Learned estimates of DFT results for possibly hypothetical materials (not simulated directly).

Q: What does ML-r2SCAN give for Ca8Cu5Ni15Ge4 (space group Fm-3m)?
A: The ΔHf is -0.25 eV atom⁻¹.

Q: What does ML-r2SCAN+rVV10 give for Pt5RhNi2 (space group Pbam)?
A: The ΔHf is -0.08 eV atom⁻¹.

Q: What does ML-PBEsol give for CdAu4Pd4 (space group I4/mmm)?
A: The ΔHf is -0.18 eV atom⁻¹.

Task: estimate the ML-r2SCAN+rVV10 result for FeCdAsO (space group R-3).
Answer: ΔHf -0.61 eV atom⁻¹

Q: What does ML-r2SCAN give for AcO4N (space group Pmmn)?
A: The ΔHf is -1.77 eV atom⁻¹.

Q: What does ML-PBEsol give for MnNb6VB16 (space group Im-3)?
A: The ΔHf is -0.70 eV atom⁻¹.

Q: What does ML-r2SCAN+U give for Ga2Mn4Sr3S6O28 (space group P1)?
A: The ΔHf is -2.16 eV atom⁻¹.

Task: estimate the ML-r2SCAN+rVV10 result for Co5Ti3Sc15Y2P25 (space group I-43m).
Answer: ΔHf -1.34 eV atom⁻¹